These calculated values have been blurred a little, so none is exact

approximate HSE06 predicts that the Mg_Zr-Mg_Zr complex in baddeleyite (ZrO2) has an energy released by the reaction Mg_Zr(-2) + Mg_Zr(-2) → Mg_Zr–Mg_Zr(-4) of -0.46 eV.

approximate HSE06 predicts that the nearest-neighbour pair of La occupying one Hf site and Ta occupying one Hf site in polar orthorhombic HfO2 (remark: some electrons of La_Hf–Ta_Hf(-5) may be the host's own; La_Hf–Ta_Hf(-5) may not be converged; some electrons of Ta_Hf(-4) may be the host's own) has a binding energy (positive if they attract) (La_Hf(-1) + Ta_Hf(-4) → La_Hf–Ta_Hf(-5)) of -0.25 eV.

approximate HSE06 gives C on O's site next to Hf on Ga's site in β-Ga2O3 (remark: C_O–Hf_Ga(+5) may not be converged; the host may rearrange around C_O–Hf_Ga(+5)) an energy released by the reaction C_O(+4) + Hf_Ga(+1) → C_O–Hf_Ga(+5) of -2.13 eV.

approximate HSE06 predicts that an interstitial H atom and Zr substituting for Al on neighbouring sites in w-AlN has a reaction energy gain for Zr_Al(0) + H_i(-1) → Zr_Al–H_i(-1) of 0.95 eV.